| compound | space group | method | result |
|---|---|---|---|
| Ti₂Am₂SrO₇ | I4/mmm, tetragonal | ML-r²SCAN+U | average phonon frequency 291 cm-1 |
| C₁₂H₈MnF₆O₅ | P-1, triclinic | ML-r²SCAN+rVV10 | magnon energy bandwidth 1.27 meV |